Values estimated by a neural network for known or invented materials (not first-principles results):

Task: estimate the ML-DFT (r2SCAN) result for Mg14Zn8Ni14Au (space group No. 123).
Answer: longitudinal acoustic velocity 5.13 km s⁻¹